Output of a DFT surrogate for known or invented materials (not simulated directly).

We ran ML-r²SCAN on a neutral Va_Bi center in Bi2IrRhZr2 (Pm, No. 6) (Bi-rich conditions) and found that its formation energy is 4.46 eV.

When CsK5P6Ru2O3 (R3m, No. 160) is calculated with ML-HSE, the estimated VBM–CBM gap is 1.35 eV.